# A fitted model's guesses for known or invented materials

crystal & symmetry & case & functional & remark & result \\
\hline
Tl$_3$AgNp$_2$Se$_6$ & C2/m & - & ML-r²SCAN+rVV10 & - & CBM effective mass 7.3 m0 \\
manganese diboride & Pnma & - & ML-r2SCAN meta-GGA & without LO-TO splitting & highest phonon wavenumber at q = 0 (without LO–TO splitting) 942 cm⁻¹ \\
BaThZr$_2$Cr$_2$O$_{11}$ & P2/c & - & ML-r2SCAN meta-GGA & without LO-TO splitting & highest phonon wavenumber at q = 0 (without LO–TO splitting) 779 cm⁻¹ \\
Ca$_6$Zn$_5$Be & Cmmm & - & ML-r2SCAN meta-GGA & - & shear modulus G 23.7 GPa \\
Mg$_{16}$Be$_4$Zn$_{28}$Ag$_3$Au$_{21}$ & Fmmm & - & ML-r2SCAN meta-GGA & - & intraband plasma frequency 5.60 eV \\
a-Si$_{0.53}$La$_{0.41}$Al$_{0.06}$O$_x$ & - & - & ML-r²SCAN with HSE06's shift & a learned potential made the glass; this method failed a lab check & estimated Tauc-plot optical bandgap 6.39 eV \\
Sr$_5$Ta$_4$O$_{15}$ & P-3m1 & W-on-O substitution, in the growth that favours it most & ML-r²SCAN with HSE06 band edges & further charges may be stable & ΔH$_f$ (E$_F$ = E$_{VBM}$ + E$_g$/2) 0.76 eV \\
rhombohedral SrNiF$_6$ (11-20) with an orthorhombic Ge$_2$ON$_2$ (100) overlayer & - & - & ML-r²SCAN+rVV10 with HSE06 band edges & - & VBO (Ge$_2$ON$_2$ relative to SrNiF$_6$) 2.03 eV \\
Bi$_4$GeO$_7$(111) surface & P4/m & - & ML-r²SCAN+rVV10 & - & surface energy 0.44 J m-2 \\
In0.3125Al0.6875As0.6875P0.3125/Si0.25Ge0.75 on InP(110) & - & - & ML-HSE06 with spin–orbit coupling & this method failed a lab check & CBO (Si$_{0.25}$Ge$_{0.75}$ relative to In$_{0.3125}$Al$_{0.6875}$As$_{0.6875}$P$_{0.3125}$) -0.64 eV \\
amorphous silicon scandium aluminum oxynitride (Si$_{0.68}$Sc$_{0.23}$Al$_{0.09}$O$_{1.361}$N$_{0.319}$) & - & - & ML-r2SCAN meta-GGA & a learned potential made the glass & per-atom formation energy -2.69 eV/atom \\
orthorhombic Ag$_3$PS$_4$ (100)/orthorhombic CaAg (111) interface & - & - & ML-r²SCAN+rVV10 & this method failed a lab check & interfacial work of separation 1.61 J m-2 \\
RuSi$_3$ & P6$_3$/mmc & Ru/Si site exchange, charge: 0 & ML-r2SCAN meta-GGA & - & antisite pair formation energy (nearby sites) 2.17 eV \\
I4/mmm In(101) on Pm-3m BaTl(111) & - & - & ML-r²SCAN+rVV10 & this method failed a lab check & interfacial work of separation 1.25 J m-2 \\
In$_2$WO$_5$(O$_2$) & I2$_1$3 & - & ML-r2SCAN meta-GGA & - & static dielectric constant 11.9 \\
CaNiO$_2$ & R-3m & temperature: 300 & ML-r2SCAN meta-GGA & - & r2SCAN-BTE orientationally averaged lattice thermal conductivity at 300 K in the isotopically pure limit 14.1 W/(m K) \\
KIrSe2 & R-3m & - & ML-r²SCAN+rVV10 & - & estimated VBM–CBM gap 1.24 eV \\
GaYCrF$_6$ & C2 & - & ML-r²SCAN+U & without LO-TO splitting & highest phonon wavenumber at q = 0 (without LO–TO splitting) 483 cm⁻¹ \\
amorphous zirconium hafnium oxynitride (Zr$_{0.5}$Hf$_{0.5}$O$_{0.24}$N$_{1.173}$) & - & - & ML-r²SCAN+rVV10 & a learned potential made the glass & E 162 GPa \\
NaCeP$_4$O$_{12}$ & C2/c & - & ML-r²SCAN+U & - & shear modulus G 30.9 GPa \\
4H-SiC/a-Al$_{0.5}$Ca$_{0.5}$O$_{1.71}$N$_{0.19}$ interface & - & - & ML-r²SCAN with hybrid band edges & a learned potential made the glass; this method failed a lab check & electron injection barrier 0.67 eV \\
K$_2$CdZnF$_6$ & R3 & - & ML-r2SCAN meta-GGA & without LO-TO splitting & highest phonon wavenumber at q = 0 (without LO–TO splitting) 485 cm⁻¹ \\
amorphous B74Ca20Zn6 oxide & - & - & ML-r²SCAN+rVV10 & a learned potential made the glass & energy of formation ΔE$_f$ -2.69 eV/atom \\
indium monophosphide & P6$_3$mc & O-on-P substitution & ML-DD-RSH-CAM & further charges may be stable & charge-state transition level (+1/0) referenced to the VBM 1.17 eV \\